# Neural-network predictions for possibly hypothetical materials (not first-principles results)

1. TaS2 on top of Si(110), with interfacial W: ML-r2SCAN with HSE06 band edges (remark: this method failed a lab check) electron barrier 0.18 eV
2. Cs1 O12 P4 Pr1 (P6_3/mmc): ML-DFT-r2SCAN electron effective mass 0.58 electron masses
3. amorphous Hf29.9Sr3.6Mg2.5O60.1N3.8: ML-r2SCAN+rVV10 (remark: a learned potential made the glass) density 8.71 g/cm³
4. MgSi2B2O8 (Pnma): ML-DFT-r2SCAN bulk modulus 121 GPa
5. amorphous Se-Te-Ga-Si (24 at.% Te, 16 at.% Ga and 14 at.% Si, balance Se): ML-r2SCAN+D3 (remark: a learned potential made the glass) formation energy -0.30 eV/atom
6. B1 Cl1 O3 Zn2 (Pnma), vacant chlorine site (Va_Cl): ML-DD-RSH-CAM (remark: further charges may be stable) transition level above valence band (+1/0) 5.89 eV
7. amorphous (Te0.58Ge0.24Hf0.18)O2: ML-r2SCAN+rVV10 (remark: a learned potential made the glass) Young's modulus 57 GPa
8. Zn0.0625Mg0.9375S/Si0.8125Ge0.1875 on Si0.5Ge0.5(001): ML-HSE06 + SOC (remark: this method failed a lab check) electron barrier from the first layer into the second -0.65 eV